Estimated by a model fitted to DFT

- Cmcm YGe3(001) on Cmcm LaRh(010): estimated r2SCAN+rVV10 work of separation W_sep 1.8 J/m^2
- hexagonal C(0001) on top of monoclinic TaON(100): estimated r2SCAN+rVV10 (remark: this method failed a lab check: work of separation) work of separation W_sep 0.4 J/m^2
- C15 PrPt2(100) on top of cubic ScSe(100): estimated r2SCAN+rVV10 work of separation W_sep 2 J/m^2
- γ-Ni(111) on top of tetragonal Ba3In2O6(001): estimated r2SCAN+rVV10 (remark: this method failed a lab check: work of separation) work of separation W_sep 1 J/m^2